Surrogate-model predictions

surrogate r2SCAN+rVV10 gives an orthorhombic Cu3Al (100)/trigonal Ti6O (0001) stack a work of separation of 3.97 J/m2.

surrogate r2SCAN+rVV10 predicts that a cubic YAg (100)/orthorhombic ZrO2 (100) stack (remark: this method failed a lab check: work of separation) has a work of separation of 2.99 J/m2.

surrogate r2SCAN+rVV10 predicts that a cubic YNi2 (110)/rhombohedral RbIO3 (11-20) stack (remark: this method failed a lab check: work of separation) has a work of separation of 4.35 J/m2.

surrogate r2SCAN+rVV10 predicts that a cubic TaC (100)/cubic ErAs (100) stack has a work of separation of 1.25 J/m2.

surrogate r2SCAN+rVV10 gives a hexagonal BaAg5 (10-10)/cubic YAg (111) stack a work of separation of 2.2 J/m2.

surrogate r2SCAN+rVV10 predicts that a cubic GdSb (100)/orthorhombic NiSi (001) stack has a work of separation of 1.8 J/m2.

surrogate r2SCAN+rVV10 gives a tetragonal Gd2BiO2 (001)/cubic Cr (110) stack a work of separation of 2.7 J/m2.

surrogate r2SCAN+rVV10 gives a rhombohedral SmSI (0001)/cubic GaAs (111)B stack a work of separation of 0.2 J/m2.